These calculated values have been blurred a little, so none is exact

approximate HSE06 predicts that the Bi_Si-C_Si pair in diamond cubic Si in Fd-3m has a binding energy of the neutral pair of -0.04 eV.
approximate HSE06 gives the 1NN complex of Ga occupying one Al site with a single Ca atom replacing Al in corundum (Al2O3) a complex binding energy, Ca_Al(+2) + Ga_Al(0) → Ca_Al–Ga_Al(+2) of -0.32 eV.
approximate HSE06 predicts that the Lu_Hf-Sc_Hf complex in monoclinic HfO2 (remark: the host may rearrange around Lu_Hf–Sc_Hf(+2); the host may rearrange around Sc_Hf(+1)) has an energy gain upon Lu_Hf(+1) + Sc_Hf(+1) → Lu_Hf–Sc_Hf(+2) of 0.51 eV.
approximate HSE06 gives Ta on Zr's site next to a vacancy of O in baddeleyite (ZrO2) a binding energy (positive if they attract) (Fermi level at mid-gap) of -0.63 eV.